ML-r2SCAN with HSE06's shift gives amorphous Hf45Al32Si23 oxynitride with 37% N (remark: a learned potential made the glass; this method failed a lab check) an estimated band gap energy by the Tauc method of 4.0 eV. ML-r2SCAN with HSE06's shift predicts that amorphous HfO₂–Al₂O₃–La₂O₃–ZrO₂ (63.8 mol% HfO₂, 11.7 mol% Al₂O₃, 11 mol% La₂O₃, 13.5 mol% ZrO₂) (remark: a learned potential made the glass; this method failed a lab check) has an estimated band gap energy by the Tauc method of 5.5 eV. ML-r2SCAN with HSE06's shift predicts that amorphous La42Ti31Nb27 oxide (remark: a learned potential made the glass; this method failed a lab check) has an estimated band gap energy by the Tauc method of 4.5 eV. ML-r2SCAN with HSE06's shift predicts that amorphous Ta₂O₅–ZrO₂–Al₂O₃ (51.6 mol% Ta₂O₅, 38.7 mol% ZrO₂, 9.7 mol% Al₂O₃) (remark: a learned potential made the glass; this method failed a lab check) has an estimated band gap energy by the Tauc method of 4.8 eV. ML-r2SCAN with HSE06's shift gives amorphous Al50Si32Ti18 oxide (remark: a learned potential made the glass; this method failed a lab check) an estimated band gap energy by the Tauc method of 4.4 eV. ML-r2SCAN with HSE06's shift gives amorphous Si₀.₆Ca₀.₄O₀.₂₇N₀.₈₉ (remark: a learned potential made the glass; this method failed a lab check) an estimated band gap energy by the Tauc method of 4.4 eV. ML-r2SCAN with HSE06's shift predicts that amorphous ZrO₂–SiO₂–SrO (79 mol% ZrO₂, 13 mol% SiO₂, 8 mol% SrO) (remark: a learned potential made the glass; this method failed a lab check) has an estimated band gap energy by the Tauc method of 5.2 eV. ML-r2SCAN with HSE06's shift gives amorphous Sn80In11W9 oxide (remark: a learned potential made the glass; this method failed a lab check) an estimated band gap energy by the Tauc method of 2.7 eV. ML-r2SCAN with HSE06's shift predicts that amorphous Ta₂₀Sn₁₇Te₆₃ (at.%) (remark: a learned potential made the glass; this method failed a lab check) has an estimated band gap energy by the Tauc method of 0.9 eV. ML-r2SCAN with HSE06's shift gives amorphous SiO₂–PbO (78 mol% SiO₂, 22 mol% PbO) (remark: a learned potential made the glass; this method failed a lab check) an estimated band gap energy by the Tauc method of 4.8 eV. ML-r2SCAN with HSE06's shift predicts that amorphous In24Sb5Si71 (remark: a learned potential made the glass; this method failed a lab check) has an estimated band gap energy by the Tauc method of 0.9 eV. ML-r2SCAN with HSE06's shift predicts that amorphous SiO₂–ZnO–Al₂O₃–B₂O₃ (73.8 mol% SiO₂, 19.3 mol% ZnO, 3.7 mol% Al₂O₃, 3.2 mol% B₂O₃) (remark: a learned potential made the glass; this method failed a lab check) has an estimated band gap energy by the Tauc method of 5.3 eV. ML-r2SCAN with HSE06's shift predicts that amorphous B₀.₄₄Al₀.₄₄Sr₀.₁₂O₁.₁₂N₀.₂₁ (remark: a learned potential made the glass; this method failed a lab check) has an estimated band gap energy by the Tauc method of 5.5 eV. ML-r2SCAN with HSE06's shift predicts that amorphous La₂O₃–Sc₂O₃ (59 mol% La₂O₃, 41 mol% Sc₂O₃) (remark: a learned potential made the glass; this method failed a lab check) has an estimated band gap energy by the Tauc method of 5.1 eV. ML-r2SCAN with HSE06's shift gives amorphous W₂₀Ge₃₆Te₃₀S₁₄ (at.%) (remark: a learned potential made the glass; this method failed a lab check) an estimated band gap energy by the Tauc method of 1.0 eV. ML-r2SCAN with HSE06's shift gives amorphous Te54Fe33Pb13 oxide (remark: a learned potential made the glass; this method failed a lab check) an estimated band gap energy by the Tauc method of 3.5 eV. ML-r2SCAN with HSE06's shift gives amorphous Hf43Se57 (remark: a learned potential made the glass; this method failed a lab check) an estimated band gap energy by the Tauc method of 2.6 eV. ML-r2SCAN with HSE06's shift predicts that amorphous Nb₂O₅–ZrO₂–La₂O₃ (45.7 mol% Nb₂O₅, 42.5 mol% ZrO₂, 11.8 mol% La₂O₃) (remark: a learned potential made the glass; this method failed a lab check) has an estimated band gap energy by the Tauc method of 4.4 eV. ML-r2SCAN with HSE06's shift gives amorphous Ag₂Ge₂₅Te₇₃ (at.%) (remark: a learned potential made the glass; this method failed a lab check) an estimated band gap energy by the Tauc method of 0.5 eV. ML-r2SCAN with HSE06's shift predicts that amorphous B₂O₃–Ta₂O₅ (55 mol% B₂O₃, 45 mol% Ta₂O₅) (remark: a learned potential made the glass; this method failed a lab check) has an estimated band gap energy by the Tauc method of 5.0 eV. ML-r2SCAN with HSE06's shift predicts that amorphous Ge₄₂Te₂₅Se₁₈S₁₅ (at.%) (remark: a learned potential made the glass; this method failed a lab check) has an estimated band gap energy by the Tauc method of 0.8 eV. ML-r2SCAN with HSE06's shift predicts that amorphous TiO₂–ZrO₂ (63 mol% TiO₂, 37 mol% ZrO₂) (remark: a learned potential made the glass; this method failed a lab check) has an estimated band gap energy by the Tauc method of 4.1 eV. ML-r2SCAN with HSE06's shift gives amorphous CaO–P₂O₅–GeO₂–Ga₂O₃ (46.1 mol% CaO, 20.4 mol% P₂O₅, 22.4 mol% GeO₂, 11.2 mol% Ga₂O₃) (remark: a learned potential made the glass; this method failed a lab check) an estimated band gap energy by the Tauc method of 5.5 eV. ML-r2SCAN with HSE06's shift gives amorphous HfO₂–P₂O₅ (94.2 mol% HfO₂, 5.8 mol% P₂O₅) (remark: a learned potential made the glass; this method failed a lab check) an estimated band gap energy by the Tauc method of 5.6 eV.